Estimates from a network trained on simulations for materials that may not exist:

The (101) surface of Hg2GeS4 (I-42m) was studied in ML-r²SCAN+rVV10, where its valence band maximum below the vacuum level equals 6.30 eV. Within ML-DFT-r2SCAN, the (201) surface of BaLa2CuO5 (P4/mbm) is found to have a valence band maximum below the vacuum level of 3.80 eV. Within ML-r²SCAN+D4, Bi2 Te3(0001) surface (R3̄m) is found to have a valence band maximum below the vacuum level of 5.56 eV. Within ML-r²SCAN+rVV10, F2 O1 Sn1(211) surface (P1̄) is found to have a valence band maximum below the vacuum level of 9.00 eV.